Surrogate-model predictions

Calculations on Hf-site Mn with an adjacent Hf vacancy in the -3 charge state in HfO2 (monoclinic) with surrogate r2SCAN yield an energy barrier for diffusion (excluding formation) of 3.08 eV. With estimated r2SCAN, we obtain for interstitial Mo in the +4 charge state in monoclinic ZrO2 a migration barrier of 2.29 eV. With ML-predicted HSE06, we obtain for the 1NN complex of a single Y atom replacing Al with a single I atom replacing O in α-Al2O3 a binding energy (Fermi level at mid-gap) of 0.49 eV. With surrogate HSE06, we obtain for Si on the C sublattice and K substituting for Si side by side in 4H-SiC (remark: shallow levels aren't counted) a thermodynamic charge transition level (-2/-3) from the valence band of 2.7 eV. With ML-estimated HSE06, we obtain for a nearest-neighbor pair of an extra, interstitial copper atom and a silver atom occupying a silicon site in c-Si (remark: shallow levels aren't counted) a thermodynamic +1/0 level above the valence band of 0.41 eV.